crystal  theory  remark  result
amorphous La0.9Ca0.1O1.45 on AlGaAs2  ML-r²SCAN with hybrid band edges  a learned potential made the glass; this method failed a lab check  band offset CBM(La0.9Ca0.1O1.45) − CBM(AlGaAs2) 1.23 eV
amorphous P2O5 on monolayer MoTe2  ML-r²SCAN with hybrid band edges  a learned potential made the glass; this method failed a lab check  band offset CBM(P2O5) − CBM(MoTe2) 1.96 eV
4H-SiC with an a-Si0.8Y0.2O1.9 overlayer  ML-r²SCAN with hybrid band edges  a learned potential made the glass; this method failed a lab check  band offset CBM(Si0.8Y0.2O1.9) − CBM(4H-SiC) 2.42 eV
WSe2 monolayer with an a-Hf0.8Sc0.2O1.9 overlayer  ML-r²SCAN with hybrid band edges  a learned potential made the glass; this method failed a lab check  band offset CBM(Hf0.8Sc0.2O1.9) − CBM(WSe2) 1.64 eV
MoTe2 monolayer with an a-Si0.7P0.3O2.15 overlayer  ML-r²SCAN with hybrid band edges  a learned potential made the glass; this method failed a lab check  band offset CBM(Si0.7P0.3O2.15) − CBM(MoTe2) 2.26 eV
amorphous Ga0.9Hf0.1O1.13N0.28 on GaAs  ML-r²SCAN with hybrid band edges  a learned potential made the glass; this method failed a lab check  band offset CBM(Ga0.9Hf0.1O1.13N0.28) − CBM(GaAs) 0.04 eV
MoSe2 monolayer with an a-Si0.6Pb0.4O1.6 overlayer  ML-r²SCAN with hybrid band edges  a learned potential made the glass; this method failed a lab check  band offset CBM(Si0.6Pb0.4O1.6) − CBM(MoSe2) 1.50 eV
In2AsP with an a-Tb0.8Zr0.2O1.6 overlayer  ML-r²SCAN with hybrid band edges  a learned potential made the glass; this method failed a lab check; 4f levels left out  band offset CBM(Tb0.8Zr0.2O1.6) − CBM(In2AsP) 2.75 eV
InAs with an a-Ti0.9Si0.1O2 overlayer  ML-r²SCAN with hybrid band edges  a learned potential made the glass; this method failed a lab check  band offset CBM(Ti0.9Si0.1O2) − CBM(InAs) 2.09 eV
Si with an a-Sn0.8B0.2O1.38N0.35 overlayer  ML-r²SCAN with hybrid band edges  a learned potential made the glass; this method failed a lab check  band offset CBM(Sn0.8B0.2O1.38N0.35) − CBM(Si) -0.36 eV
GaN with an a-Y0.9Ba0.1O1.45 overlayer  ML-r²SCAN with hybrid band edges  a learned potential made the glass; this method failed a lab check  band offset CBM(Y0.9Ba0.1O1.45) − CBM(GaN) 1.42 eV
amorphous Al0.6Si0.4O1.7 on InAlAs2  ML-r²SCAN with hybrid band edges  a learned potential made the glass; this method failed a lab check  band offset CBM(Al0.6Si0.4O1.7) − CBM(InAlAs2) 2.59 eV
4H-SiC with an a-BaSiO3 overlayer  ML-r²SCAN with hybrid band edges  a learned potential made the glass; this method failed a lab check  band offset CBM(BaSiO3) − CBM(4H-SiC) 1.41 eV
amorphous Ti2Y2O7 on SiGe3  ML-r²SCAN with hybrid band edges  a learned potential made the glass; this method failed a lab check  band offset CBM(Ti2Y2O7) − CBM(SiGe3) 1.52 eV
Si with an a-ZrO1.22N0.52 overlayer  ML-r²SCAN with hybrid band edges  a learned potential made the glass; this method failed a lab check  band offset CBM(Zr1O1.22N0.52) − CBM(Si) 0.61 eV
4H-SiC with an a-Ca0.7La0.3O1.15 overlayer  ML-r²SCAN with hybrid band edges  a learned potential made the glass; this method failed a lab check  band offset CBM(Ca0.7La0.3O1.15) − CBM(4H-SiC) -0.49 eV
GaSb with an a-Si0.9Al0.1O1.67N0.19 overlayer  ML-r²SCAN with hybrid band edges  a learned potential made the glass; this method failed a lab check  band offset CBM(Si0.9Al0.1O1.67N0.19) − CBM(GaSb) 3.75 eV
MoS2 monolayer with an a-Tm0.8Sc0.2O1.5 overlayer  ML-r²SCAN with hybrid band edges  a learned potential made the glass; this method failed a lab check; 4f levels left out  band offset CBM(Tm0.8Sc0.2O1.5) − CBM(MoS2) 3.32 eV
GaSb with an a-Dy2O3 overlayer  ML-r²SCAN with hybrid band edges  a learned potential made the glass; this method failed a lab check; 4f levels left out  band offset CBM(Dy2O3) − CBM(GaSb) 1.92 eV
GaN with an a-Zn0.6Y0.4O1.2 overlayer  ML-r²SCAN with hybrid band edges  a learned potential made the glass; this method failed a lab check  band offset CBM(Zn0.6Y0.4O1.2) − CBM(GaN) 0.13 eV
GaN with an a-Al0.7Ta0.3O1.54N0.17 overlayer  ML-r²SCAN with hybrid band edges  a learned potential made the glass; this method failed a lab check  band offset CBM(Al0.7Ta0.3O1.54N0.17) − CBM(GaN) 1.91 eV
GaN with an a-Sr2P2O7 overlayer  ML-r²SCAN with hybrid band edges  a learned potential made the glass; this method failed a lab check  band offset CBM(Sr2P2O7) − CBM(GaN) 3.16 eV
SiGe with an a-P0.9B0.1O2.4 overlayer  ML-r²SCAN with hybrid band edges  a learned potential made the glass; this method failed a lab check  band offset CBM(P0.9B0.1O2.4) − CBM(SiGe) 4.10 eV
Ge with an a-Si2Ta2O9 overlayer  ML-r²SCAN with hybrid band edges  a learned potential made the glass; this method failed a lab check  band offset CBM(Si2Ta2O9) − CBM(Ge) 2.18 eV